crystal & space group & functional & reflectance (633 nm) [%] \\
\hline
Sc5HfSn6 & Immm & ML-r2SCAN & 51.4 \\
GaN$_2$Nb & Pbcm & ML-r2SCAN & 39.5 \\
Au$_3$Ba$_2$GeIn$_4$ & P-4m2 & ML-r2SCAN & 63.0 \\
Co$_3$PdSb$_8$ & P2/m & ML-r2SCAN & 53.0 \\
CGaSc$_3$ & Cmmm & ML-r2SCAN & 46.8 \\
Ga$_{12}$RuTi$_6$ & R-3 & ML-r2SCAN & 54.3 \\
Cu$_2$LiNi & Cmmm & ML-r2SCAN & 63.7 \\
La$_2$MgSb$_3$Sn$_4$ & P-4m2 & ML-r2SCAN & 57.3 \\